{"formula": "Ag(001) on LiYF4(101) (scheelite structure)", "xc": "ML-r2SCAN+rVV10", "remark": "this method failed a lab check", "work of adhesion (capped at twice the metal surface energy) [J/m^2]": 0.406}
{"formula": "Co (0001) in contact with quartz-structured SiO2 (0001)", "xc": "ML-r2SCAN+rVV10", "remark": "this method failed a lab check", "work of adhesion (capped at twice the metal surface energy) [J/m^2]": 0.313}
{"formula": "Sc (0001) in contact with brookite-structured TiO2 (110)", "xc": "ML-r2SCAN+rVV10", "remark": "this method failed a lab check", "work of adhesion (capped at twice the metal surface energy) [J/m^2]": 2.92}
{"formula": "Y (0001) in contact with AlF3 (11−20)", "xc": "ML-r2SCAN+rVV10", "remark": "this method failed a lab check", "work of adhesion (capped at twice the metal surface energy) [J/m^2]": 1.22}
{"formula": "Pd(111) on CoSi(110) (FeSi structure)", "xc": "ML-r2SCAN+rVV10", "remark": "this method failed a lab check", "work of adhesion (capped at twice the metal surface energy) [J/m^2]": 3.71}
{"formula": "In (101) in contact with LiCl (001)", "xc": "ML-r2SCAN+rVV10", "remark": "this method failed a lab check", "work of adhesion (capped at twice the metal surface energy) [J/m^2]": 0.244}
{"formula": "Ru (0001) in contact with Li2CO3 (001)", "xc": "ML-r2SCAN+rVV10", "remark": "this method failed a lab check", "work of adhesion (capped at twice the metal surface energy) [J/m^2]": 0.51}
{"formula": "AgMg (110) in contact with CaZrO3 (001)", "xc": "ML-r2SCAN+rVV10", "remark": "this method failed a lab check", "work of adhesion (capped at twice the metal surface energy) [J/m^2]": 1.19}